Surrogate-model predictions.

formula	symmetry	system	method	remark	result
Cd$_2$SnTiAs$_4$	I$\bar{4}$, no. 82	aluminum substitutional on tin (Al$_{Sn}$), in the growth regime where the defect forms most readily	ML-r2SCAN+rVV10 with HSE06 band edges	further charges may be stable	ΔH$_f$ (E$_F$ = E$_{VBM}$ + E$_g$/2) 0.17 eV
Rb$_6$ScTi$_3$AlIrO$_{15}$	C2/m, no. 12	-	ML-r²SCAN	-	hole effective mass m$_p$* 8.6 mₑ
Mg$_2$AlSbN$_4$ (010) surface	Pmn2$_1$, no. 31	-	ML-r²SCAN	-	ionization potential 4.85 eV
Hf$_2$Ge(101)/BaSnO$_3$(100), fit 2	-	-	ML-r2SCAN+rVV10	this method failed a lab check	ideal work of separation (W$_{sep}$) 3.37 J/m^2
Ta4SnSC2	P-6m2, no. 187	-	ML-r²SCAN	-	estimated E$_{gap}$ 0.00 eV
Li$_2$SiO$_3$(100) with an Ag(111) overlayer	-	-	ML-r2SCAN+rVV10 with HSE06 band edges	-	Schottky barrier height for electrons 3.74 eV
magnesium dititanate	Cmcm, no. 63	neodymium substitutional on magnesium (Nd$_{Mg}$), in the growth regime where the defect forms most readily	ML-r2SCAN with HSE06 band edges	further charges may be stable	ΔH$_f$ (E$_F$ = E$_{VBM}$ + E$_g$/2) 0.27 eV
CsBaSc$_4$Sb$_4$N$_2$	P4/mmm, no. 123	-	ML-r²SCAN	-	formation enthalpy -1.27 eV/atom